Machine-learning estimates, not calculations

zinc-blende boron arsenide (No. 216), tantalum hopping between interstitial positions, q=0
functional: ML-predicted HSE06
migration barrier: 2.56 eV

AlAs (F-43m), W migration by the interstitial mechanism, zinc-blende, charge +1
functional: estimated r²SCAN
migration barrier: 1.49 eV

GeO2 (P3121), Te migration by the interstitial mechanism, α-quartz, charge +2
functional: ML-predicted HSE06
migration barrier: 0.88 eV

bixbyite yttrium oxide (No. 206), copper hopping between interstitial positions, q=+2
functional: surrogate HSE06
migration barrier: 0.93 eV